rhombohedral CaLa (R-3m) by ML-DFT-r2SCAN -> vF,rms 2.85 ×10⁵ m/s
tetragonal CrPd5Sb (P4/mmm) by ML-DFT-r2SCAN -> vF,rms 3.83 ×10⁵ m/s
tetragonal Ac9TaSnOs3 (P4/mmm) by ML-DFT-r2SCAN -> vF,rms 2.77 ×10⁵ m/s
Y2Zn3Al (Fmmm) by ML-DFT-r2SCAN -> vF,rms 4.90 ×10⁵ m/s
tetragonal Hf3Cu4 (I4/mmm) by ML-DFT-r2SCAN -> vF,rms 4.84 ×10⁵ m/s
BaIrBi2 (Cmcm) by ML-DFT-r2SCAN -> vF,rms 5.19 ×10⁵ m/s
cubic CaCo2 (Fd-3m) by ML-DFT-r2SCAN -> vF,rms 3.61 ×10⁵ m/s
tetragonal TaNb4Cu4P4 (I4/m) by ML-DFT-r2SCAN -> vF,rms 3.92 ×10⁵ m/s
tetragonal ClCr2B2 (P4/mbm) by ML-DFT-r2SCAN -> vF,rms 2.50 ×10⁵ m/s
tetragonal ZrOs2P2 (I4/mmm) by ML-DFT-r2SCAN -> vF,rms 5.93 ×10⁵ m/s
tetragonal AuZn5Os (P4/mmm) by ML-DFT-r2SCAN -> vF,rms 7.63 ×10⁵ m/s
hexagonal La3Pd2Sb4 (P-62m) by ML-r²SCAN+rVV10 -> vF,rms 3.47 ×10⁵ m/s
orthorhombic NbZrPd2 (Amm2) by ML-DFT-r2SCAN -> vF,rms 3.59 ×10⁵ m/s
tetragonal Ba2Ga2Ni2Pt4Rh3 (P4/nmm) by ML-DFT-r2SCAN -> vF,rms 3.05 ×10⁵ m/s
rhombohedral La2ScHfAl4 (R3m) by ML-DFT-r2SCAN -> vF,rms 3.34 ×10⁵ m/s
Ta5Se4 (I4/m) by ML-DFT-r2SCAN -> vF,rms 3.81 ×10⁵ m/s
orthorhombic LaSi4Al2 (Cmmm) by ML-DFT-r2SCAN -> vF,rms 7.49 ×10⁵ m/s
CoPd5Te4 (R-3m) by ML-DFT-r2SCAN -> vF,rms 4.68 ×10⁵ m/s
monoclinic Hf7Zr2V2In2Si (Pm) by ML-DFT-r2SCAN -> vF,rms 1.91 ×10⁵ m/s
SrRhP (P213) by ML-DFT-r2SCAN -> vF,rms 4.77 ×10⁵ m/s
monoclinic Ca4GaPS2 (P2/m) by ML-r²SCAN+rVV10 -> vF,rms 4.07 ×10⁵ m/s
monoclinic AlInMo6As5N5 (C2/m) by ML-DFT-r2SCAN -> vF,rms 3.23 ×10⁵ m/s
tetragonal Na4PdO4 (I4/m) by ML-DFT-r2SCAN -> vF,rms 1.50 ×10⁵ m/s
orthorhombic RuPt2 (Pnma) by ML-DFT-r2SCAN -> vF,rms 3.32 ×10⁵ m/s